Approximate values from a learned model for real and hypothetical materials.

According to ML-r²SCAN+U+rVV10, ZnMnCl6 (P-31m) has an E_form of -1.1 eV atom⁻¹.
According to ML-HSE06, LiYTeSe (No. 160) has an E_form of -1.7 eV atom⁻¹.
According to ML-r2SCAN, Ag2CrO4 (C2/m) has an E_form of -1.1 eV atom⁻¹.
According to ML-r2SCAN, CsMgGaF₆ (No. 74) has an E_form of -3.3 eV atom⁻¹.
At the ML-PBE0 level, Sr(H₂PO₄)₂ (No. 1) shows an E_form of -2.0 eV atom⁻¹.
At the ML-r²SCAN+rVV10 level, Sr₃FeAg₂ (No. 62) shows an E_form of 0.0 eV atom⁻¹.
At the ML-r2SCAN level, La3Co2Sn3 (Fmmm) shows an E_form of -0.5 eV atom⁻¹.
According to ML-r2SCAN, TaIr₄Co (No. 11) has an E_form of -0.4 eV atom⁻¹.
According to ML-r2SCAN, Zr₂NbFe₃ (No. 6) has an E_form of 0.0 eV atom⁻¹.
According to ML-r2SCAN, PuMo₃ (No. 59) has an E_form of 0.1 eV atom⁻¹.
At the ML-r²SCAN+U level, K₂MnTe₃O₁₁ (No. 167) shows an E_form of -1.5 eV atom⁻¹.
According to ML-HSE06, WTe₄Br (No. 2) has an E_form of -0.2 eV atom⁻¹.
According to ML-r2SCAN, BiRhTiO6 (P312) has an E_form of -1.7 eV atom⁻¹.
According to ML-r2SCAN, Cr₃Co (No. 123) has an E_form of 0.1 eV atom⁻¹.
At the ML-r2SCAN level, La6TcAs2P2 (Imm2) shows an E_form of -1.3 eV atom⁻¹.
At the ML-r2SCAN level, Yb₄Ga₃Au (No. 139) shows an E_form of -0.6 eV atom⁻¹.
According to ML-r2SCAN, Y2ThPt2 (F-43m) has an E_form of -1.0 eV atom⁻¹.
At the ML-r2SCAN level, Ag₂Hg₂In (No. 164) shows an E_form of 0.0 eV atom⁻¹.
According to ML-r2SCAN, Ti₂GaSn₃ (No. 38) has an E_form of -0.3 eV atom⁻¹.
According to ML-r2SCAN, CaPt₂GeAs (No. 22) has an E_form of -0.8 eV atom⁻¹.
According to ML-r2SCAN, hafnium digermanide (HfGe₂) (No. 2) has an E_form of -0.4 eV atom⁻¹.
According to ML-r2SCAN, Ba₆Rh₂P (No. 12) has an E_form of -0.5 eV atom⁻¹.
According to ML-r²SCAN+D4, NbOsTe₄ (No. 139) has an E_form of -0.2 eV atom⁻¹.
At the ML-r²SCANh level, Cd₂₄Ti₅RuN₂₄ (No. 44) shows an E_form of -0.1 eV atom⁻¹.